| formula | theory | unrelaxed work of separation [J/m²] |
|---|---|---|
| Y(10-10)/1L WSSe (Se side down) | ML-r2SCAN+rVV10 | 1.4 |
| Ti2CCl2/1L MoSe2 | ML-r2SCAN+rVV10 | 0.3 |
| PdBi2/1L PtTe2 | ML-r2SCAN+rVV10 | 0.5 |
| AuAl2(111)/1L SnO | ML-r2SCAN+rVV10 | 0.8 |
| monolayer ZrSe3 on Sb(01-12) | ML-r2SCAN+rVV10 | 0.5 |
| RhTe2/1L MoS2 | ML-r2SCAN+rVV10 | 0.3 |
| monolayer WSi2N4 on W(110) | ML-r2SCAN+rVV10 | 0.4 |
| Sb(01-12)/1L GaSe | ML-r2SCAN+rVV10 | 0.3 |